FeAs contact to Ga$_{2}$AsSb(001)
functional: ML-r2SCAN with HSE06 band edges
remark: this method failed a lab check
electron barrier: 0.2 eV

Sr$_{4}$Nb$_{2}$Fe$_{3}$Co$_{2}$O$_{17}$ [Pmma]
functional: ML-r2SCAN+U+rVV10
remark: without LO-TO splitting
top optical phonon: 815 cm⁻¹

Pm$\bar{3}$m RuAl(111) deposited on Cmc2$_{1}$ SrBi$_{2}$Ta$_{2}$O$_{9}$(110)
functional: ML-r2SCAN+rVV10 with HSE06 band edges
remark: this method failed a lab check
electron barrier: 0.7 eV

YPd$_{2}$Si [Pnma], (2 0 1) facet
functional: ML-DFT (r2SCAN)
work function: 3.9 eV

P42/mnm CoGa3(111) on F-43m AlSb(111)B
functional: ML-r2SCAN+rVV10 with HSE06 band edges
remark: this method failed a lab check
electron barrier: 1.1 eV

P2$_{1}$/c ZrO$_{2}$(11$\bar{1}$) covered by Pm$\bar{3}$m K$_{3}$OI(100)
functional: ML-r2SCAN+rVV10 with HSE06 band edges
valence offset (film less substrate): 1.5 eV

Sr$_{2}$MgCu$_{4}$Ge$_{3}$ [P$\bar{4}$m2]
functional: ML-DFT (r2SCAN)
energy of formation: -0.3 eV per atom

SnIr$_{2}$O$_{7}$ [Immm]
functional: ML-hybrid DFT (HSE06)
estimated band gap: 0.0 eV